Approximate values from a learned model for possibly hypothetical materials.

When amorphous As₁₁Sb₉S₈₀ (at.%) is calculated with ML-r2SCAN+rVV10 (remark: a learned potential made the glass), the formation energy is 0.01 eV/atom.